amorphous Ta0.38Hf0.36Al0.16Nb0.1O2.16 by ML-r2SCAN+rVV10 (remark: a learned potential made the glass) => formation energy relative to the pure elements -3.27 eV/atom